Approximate values: calculated results with some random noise added.

Turning to the sodium–sodium complex (Na(Mg)–Na(Mg)) in periclase (magnesium monoxide), the approximate hybrid DFT (HSE06) binding energy E_b for neutral defects (isolated defects minus complex) amounts to 0.86 eV.
The binding energy E_b for neutral defects (isolated defects minus complex) for B on Ge's site next to In on Ge's site in diamond-cubic Ge (Fd-3m), according to approximate hybrid DFT (HSE06), is -0.08 eV.
In the case of Sc on Ga's site next to Sn on Ga's site in wurtzite GaN (P63mc), the binding energy E_b for neutral defects (isolated defects minus complex) from approximate hybrid DFT (HSE06) is -0.47 eV.
For the silicon–manganese complex (Si(Ga)–Mn(Ga)) in hexagonal gallium mononitride, the approximate hybrid DFT (HSE06) binding energy E_b for neutral defects (isolated defects minus complex) is about 2.39 eV.
In approximate hybrid DFT (HSE06), the binding energy E_b for neutral defects (isolated defects minus complex) associated with the fluorine–phosphorus complex (Fᵢ–P(N)) in wurtzite gallium mononitride (remark: F_i can rearrange into a lower defect) is 0.48 eV.
For the vacancy–tin complex (V(Ga)–Sn(Ga)) in indium gallium zinc oxide (P2/m, alloy with ordered site occupancy) (remark: the host may rearrange around v_Ga(0); v_Ga can rearrange into a lower defect), the binding energy E_b for neutral defects (isolated defects minus complex) at the approximate hybrid DFT (HSE06) level of theory is 1.60 eV.
What does approximate hybrid DFT (HSE06) give for the binding energy E_b for neutral defects (isolated defects minus complex) of the vacancy–fluorine complex (V(O)–F(O)) in alpha-tin(II) oxide? about -0.01 eV.
Note on the oxygen–sulfur complex (Oᵢ–S(O)) in beta-gallium sesquioxide (C2/m): binding energy E_b for neutral defects (isolated defects minus complex) with approximate hybrid DFT (HSE06) is about 1.86 eV.
For the vacancy–beryllium complex (V(Ga)–Be(Ga)) in beta-gallium sesquioxide (remark: Be_Ga–v_Ga(0) can rearrange into a lower defect; Be_Ga–v_Ga can rearrange into a lower defect; v_Ga can rearrange into a lower defect), the approximate hybrid DFT (HSE06) binding energy E_b for neutral defects (isolated defects minus complex) is 0.78 eV.
For reference, the approximate hybrid DFT (HSE06) binding energy E_b for neutral defects (isolated defects minus complex) for the hydrogen–fluorine complex (Hᵢ–F(O)) in zircon-type ZrSiO₄ is 3.8 eV.
If you need the binding energy E_b for neutral defects (isolated defects minus complex) for N on S's site next to Nb on W's site in 2H-WS2 (P63/mmc), approximate hybrid DFT (HSE06) gives about 0.2 eV.
If you need the binding energy E_b for neutral defects (isolated defects minus complex) for the hydrogen–hydrogen complex (Hᵢ–Hᵢ) in zinc telluride (F-43m), approximate hybrid DFT (HSE06) gives about 3.70 eV.
Note that the approximate hybrid DFT (HSE06) binding energy E_b for neutral defects (isolated defects minus complex) for the oxygen–tin complex (Oᵢ–Sn(Si)) in low quartz (silicon(IV) oxide) is about 0.26 eV.
